# Predictions of a model fitted to DFT

| crystal | space group | method | remark | highest optical phonon frequency at Γ [cm^-1] |
|---|---|---|---|---|
| GeSeS | I212121 | ML-r²SCANh | without LO-TO splitting | 387 |
| Ir1 O12 Y7 | C2/c | ML-r2SCAN | without LO-TO splitting | 634 |
| Al2 Ba2 Fe2 Se9 Si1 | Cm | ML-r²SCAN+rVV10 | without LO-TO splitting | 463 |
| Ba2 Bi1 | I4/mmm | ML-r²SCAN+rVV10 | without LO-TO splitting | 105 |
| Nb3GaC2 | Ama2 | ML-r2SCAN | without LO-TO splitting | 668 |
| barium bromate | C2/c | ML-r2SCAN | without LO-TO splitting | 850 |
| Cs3 H8 Tc1 | I-42m | ML-r2SCAN | without LO-TO splitting | 1832 |
| HgBeSe2 | Cm | ML-r²SCAN+rVV10 | without LO-TO splitting | 507 |
| Be1 Mn1 O3 | P2/c | ML-r2SCAN | without LO-TO splitting | 865 |
| Cu1 Ta3 | Ama2 | ML-r2SCAN | without LO-TO splitting | 230 |
| arsenic dioxide | P4/ncc | ML-r²SCAN+U | without LO-TO splitting | 950 |
| Ac3 Ag1 Ge1 S7 | P63 | ML-r2SCAN | without LO-TO splitting | 408 |
| As1 Ta1 Te1 | P21/m | ML-r²SCAN+rVV10 | without LO-TO splitting | 244 |
| Ca1 Ga1 O4 Y1 | I4mm | ML-r2SCAN | without LO-TO splitting | 704 |
| TiNb2 | P6222 | ML-r2SCAN | without LO-TO splitting | 255 |
| magnesium germanium nitride | Pna21 | ML-r2SCAN | without LO-TO splitting | 781 |